Ta(110) on CaWO4(112) (scheelite structure); ML-r2SCAN+rVV10 (remark: this method failed a lab check); interfacial work of separation: 1.63 J/m^2
monoclinic ordered Cs0.5Rb2Na0.5Cd2Cl7 in #5; ML-r2SCAN+rVV10; hole eff. mass: 2.79 m_0